ML estimates for materials that may not exist (not simulated directly):

formula  symmetry  theory  constant-volume specific heat capacity at 298 K [J/g·K]
Pd3S8  R-3  ML-DFT-r2SCAN  0.429
Sr2GeN2  Cmce  ML-DFT-r2SCAN  0.387
Zn2Cd2Se3O  Fm-3m  ML-DFT-r2SCAN  0.311
Fe3Br8O3F4  P3m1  ML-r2SCAN+rVV10  0.438
Ca8CuAg8Se7Cl11  P312  ML-DFT-r2SCAN  0.382
Ba6SeS5  C2/m  ML-r2SCAN+rVV10  0.272
Na2CN2  C2/m  ML-DFT-r2SCAN  1.08
Ra3SnF8  I4/mmm  ML-DFT-r2SCAN  0.305
FrLiCO3  P21/c  ML-DFT-r2SCAN  0.365
Cs2HgPdF6  I4/mmm  ML-DFT-r2SCAN  0.331
Li8CrO6  P63cm  ML-DFT-r2SCAN  1.27
SbFe2ZrO6  R3  ML-DFT-r2SCAN  0.473
RbSeS  C2/c  ML-r2SCAN+rVV10  0.361
Ta3TeIrSe6I10  Pccm  ML-r2SCAN+rVV10  0.194
Fr3MnF7  P4/mbm  ML-r2SCAN+U  0.297
Y2HfO5  Pnma  ML-DFT-r2SCAN  0.360
RaBa(O2)2  P-1  ML-DFT-r2SCAN  0.306
Ca2Pb3O8  C2/m  ML-DFT-r2SCAN  0.318
SrGa2GeO6  C2/c  ML-DFT-r2SCAN  0.472
BiTeCl  Pnma  ML-r2SCAN+rVV10  0.196
Cs3ZnI5  I4/mcm  ML-r2SCAN+rVV10  0.202
CoCr4Se10  R3m  ML-r2SCAN+rVV10  0.329
GdIrSb  F-43m  ML-r2SCAN+rVV10  0.154
MgGa  P4/mmm  ML-DFT-r2SCAN  0.508
Ag2GeTe2Se  Cmc21  ML-r2SCAN+rVV10  0.232
RbGe2SiP3  Pmc21  ML-r2SCAN+rVV10  0.439
TcO2  P42/mnm  ML-DFT-r2SCAN  0.417
RbInPo2  I4/mcm  ML-r2SCAN+rVV10  0.160
La2MgRuO6  P21/c  ML-DFT-r2SCAN  0.400
Li2MgSnSe4  P212121  ML-r2SCAN+rVV10  0.392
LaFeTe3  Pnma  ML-r2SCAN+rVV10  0.209
CrW4S10  R3m  ML-r2SCAN+rVV10  0.286